ML estimates for materials that may not exist.

Calculations on the ZnSe (001)/PdGa interface with ML-r2SCAN with HSE06 band edges (remark: this method failed a lab check) yield an n-type Schottky barrier height of 1.11 eV. Calculations on the CdZnTe<sub>2</sub> (001)/Pd<sub>3</sub>Sn interface with ML-r2SCAN with HSE06 band edges (remark: this method failed a lab check) yield an n-type Schottky barrier height of 0.71 eV. With ML-r2SCAN with HSE06 band edges, we obtain for the Si (110)/Ta<sub>2</sub>Ni interface (remark: this method failed a lab check) an n-type Schottky barrier height of 0.49 eV. With ML-r2SCAN with HSE06 band edges, we obtain for the Ge (100)/LaIr<sub>5</sub> interface (remark: this method failed a lab check) an n-type Schottky barrier height of 0.51 eV. With ML-r2SCAN with HSE06 band edges, we obtain for the Si (100)/Au<sub>3</sub>Cu interface, with segregated Sn (remark: this method failed a lab check) an n-type Schottky barrier height of 0.58 eV. With ML-r2SCAN with HSE06 band edges, we obtain for the 6H-SiC (0001)/Mg<sub>2</sub>Au interface (remark: this method failed a lab check) an n-type Schottky barrier height of 1.06 eV. With ML-r2SCAN with HSE06 band edges, we obtain for ZrNi3 on AlSb(110) (remark: this method failed a lab check) an n-type Schottky barrier height of 0.83 eV. With ML-r2SCAN with HSE06 band edges, we obtain for the InAlAs<sub>2</sub> (110)/TiIr<sub>3</sub> interface (remark: this method failed a lab check) an n-type Schottky barrier height of 0.52 eV. With ML-r2SCAN with HSE06 band edges, we obtain for Zr2Si on CdS(10-10) (remark: this method failed a lab check) an n-type Schottky barrier height of 0.04 eV. Calculations on the AlGaN<sub>2</sub> (000-1)/RhSi interface with ML-r2SCAN with HSE06 band edges (remark: this method failed a lab check) yield an n-type Schottky barrier height of 1.53 eV. Calculations on TaS2 on Si(110), with segregated F with ML-r2SCAN with HSE06 band edges (remark: this method failed a lab check) yield an n-type Schottky barrier height of 0.20 eV. Calculations on the In<sub>2</sub>AsP (001)/ZrMo<sub>2</sub> interface with ML-r2SCAN with HSE06 band edges (remark: this method failed a lab check) yield an n-type Schottky barrier height of -0.08 eV. Calculations on Yb3Si5 on GaN(000-1) with ML-r2SCAN with HSE06 band edges (remark: this method failed a lab check) yield an n-type Schottky barrier height of 0.59 eV. With ML-r2SCAN with HSE06 band edges, we obtain for the AlN (0001)/HfGa<sub>3</sub> interface (remark: this method failed a lab check) an n-type Schottky barrier height of 2.45 eV. With ML-r2SCAN with HSE06 band edges, we obtain for Mg2Au on InP(001) (remark: this method failed a lab check) an n-type Schottky barrier height of 0.22 eV. Calculations on RhIn on c-BN(001) with ML-r2SCAN with HSE06 band edges (remark: this method failed a lab check) yield an n-type Schottky barrier height of 3.52 eV. Calculations on the Si (100)/Cr interface with ML-r2SCAN with HSE06 band edges (remark: this method failed a lab check) yield an n-type Schottky barrier height of 0.54 eV. With ML-r2SCAN with HSE06 band edges, we obtain for the AlGaN<sub>2</sub> (000-1)/Pt interface (remark: this method failed a lab check) an n-type Schottky barrier height of 2.13 eV. With ML-r2SCAN with HSE06 band edges, we obtain for Eu on ZnO(0001) (remark: this method failed a lab check) an n-type Schottky barrier height of -0.34 eV. Calculations on the Ge (110)/PtPb<sub>4</sub> interface with ML-r2SCAN with HSE06 band edges (remark: this method failed a lab check) yield an n-type Schottky barrier height of 0.67 eV. With ML-r2SCAN with HSE06 band edges, we obtain for the AlGaN<sub>2</sub> (000-1)/NiSb<sub>2</sub> interface (remark: this method failed a lab check) an n-type Schottky barrier height of 2.21 eV. With ML-r2SCAN with HSE06 band edges, we obtain for the AlN (0001)/CaAl<sub>2</sub> interface (remark: this method failed a lab check) an n-type Schottky barrier height of 2.45 eV. With ML-r2SCAN with HSE06 band edges, we obtain for the Ge (110)/MoB interface (remark: this method failed a lab check) an n-type Schottky barrier height of 0.49 eV. With ML-r2SCAN with HSE06 band edges, we obtain for ErZn12 on ZnO(0001) (remark: this method failed a lab check; 4f levels left out) an n-type Schottky barrier height of -0.63 eV. Calculations on the diamond (110)/HfSi<sub>2</sub> interface with ML-r2SCAN with HSE06 band edges (remark: this method failed a lab check) yield an n-type Schottky barrier height of 4.24 eV. Calculations on the AlGaN<sub>2</sub> (0001)/Rh<sub>2</sub>Ge interface with ML-r2SCAN with HSE06 band edges (remark: this method failed a lab check) yield an n-type Schottky barrier height of 1.89 eV. Calculations on the diamond (111)/YGe interface with ML-r2SCAN with HSE06 band edges (remark: this method failed a lab check) yield an n-type Schottky barrier height of 4.10 eV. Calculations on the InP (100)/Hf<sub>2</sub>Ga<sub>3</sub> interface with ML-r2SCAN with HSE06 band edges (remark: this method failed a lab check) yield an n-type Schottky barrier height of 0.36 eV. Calculations on Y5Sn3 on Si(001) with ML-r2SCAN with HSE06 band edges (remark: this method failed a lab check) yield an n-type Schottky barrier height of 0.15 eV. Calculations on the CdSe (10-10)/ErAu<sub>2</sub> interface with ML-r2SCAN with HSE06 band edges (remark: this method failed a lab check; 4f levels left out) yield an n-type Schottky barrier height of -0.34 eV. With ML-r2SCAN with HSE06 band edges, we obtain for the α-Ga<sub>2</sub>O<sub>3</sub> (0001)/ScRh<sub>3</sub> interface (remark: this method failed a lab check) an n-type Schottky barrier height of 0.26 eV. With ML-r2SCAN with HSE06 band edges, we obtain for NiSb2 on CdTe(001) (remark: this method failed a lab check) an n-type Schottky barrier height of 0.58 eV.